# Output of a DFT surrogate

Within ML-r²SCAN+rVV10, amorphous silicon lithium boron oxide (Li/(Si+Li+B) = 0.22, B/(Si+Li+B) = 0.07) (remark: a learned potential made the glass) is found to have a density of 2.25 g/cm³.
amorphous silicon aluminum magnesium boron oxide (Al/(Si+Al+Mg+B) = 0.28, Mg/(Si+Al+Mg+B) = 0.2, B/(Si+Al+Mg+B) = 0.15) was studied in ML-r²SCAN+rVV10 (remark: a learned potential made the glass), where its density equals 2.58 g/cm³.